Machine-learning estimates, not calculations

ML-estimated r²SCAN+rVV10 predicts that YPt3(110) (Pm-3m) deposited on ScPt3(100) (Pm-3m) has a W_sep of 4.2 J/m^2.